Surrogate-model predictions

Calculations on a defect pair of substitutional arsenic on the silicon site and an interstitial copper atom in alpha-quartz SiO$_2$ (space group P3$_2$21) with ML-HSE06 (remark: shallow levels aren't counted) yield a charge-state transition level (2+/3+) referenced to the VBM of 0.39 eV.